Predictions of a model fitted to DFT for possibly hypothetical materials (not calculations).

| Compound | Space group | Method | Remark | Result |
|---|---|---|---|---|
| Hf6BPd2 | P-62m | ML-r²SCAN | - | Im ε_inter at ħω = 1.5 eV 31.0 |
| Pmn21 Cu2CdSiS4(010) on P-6m2 InSe(0001) | - | ML-r2SCAN+rVV10 | - | interfacial dipole energy 0.02 eV |
| Al4ZnAg3Y2 | P-4m2 | ML-r²SCAN | - | transverse sound velocity 2.49 km s⁻¹ |
| Cu3Ag7Y2 | P2/m | ML-r²SCAN | probably metallic, and in good metals electrons carry most of the heat | lower limit of lattice thermal conductivity 0.655 W/mK |